Machine-learning estimates, not calculations

| Compound | Symmetry | Case | Functional | Result |
|---|---|---|---|---|
| InP | - | mobile interstitial Pt in the +2 charge state, zinc-blende | ML-predicted HSE06 | migration barrier 1.05 eV |
| anatase TiO2 | I41/amd | B_Ti substitutional defect and substitutional Al on the Ti site side by side | ML-predicted HSE06 | binding energy (positive if they attract) (Fermi level at mid-gap) 0.14 eV |